CdBeTe2 (space group P-4) | ML-r2SCAN+rVV10 | average volume per atom: 28.0 Å3/atom
Ta6CoSe2 (space group P-62m) | ML-DFT-r2SCAN | average volume per atom: 16.9 Å3/atom
SnBeAg2O2S2 (space group Pc) | ML-r2SCAN+rVV10 | average volume per atom: 16.2 Å3/atom
Ra2Br7 (space group C2/c) | ML-r2SCAN+U+rVV10 | average volume per atom: 35.7 Å3/atom